Surrogate-model predictions

Within estimated r²SCAN+rVV10, C-type Pr2O3(110) covered by cubic CeO2(110) is found to have a work of interfacial separation of 2.46 J/m2.

Within estimated r²SCAN+rVV10, NiAl(110) on top of CaMoO4(001) (remark: this method failed a lab check: a work of adhesion's change between two substrates) is found to have a work of separation (WoS) of 0.8 J/m2.

R-3m Bi(01-15) on R-3m KTbS2(10-14) was studied in estimated r²SCAN+rVV10 (remark: this method failed a lab check: work of separation), where its work of interfacial separation equals 0.33 J/m2.

cubic GaAs(110) covered by orthorhombic Pd2B(110) was studied in estimated r²SCAN+rVV10 (remark: this method failed a lab check: work of separation), where its work of interfacial separation equals 1.38 J/m2.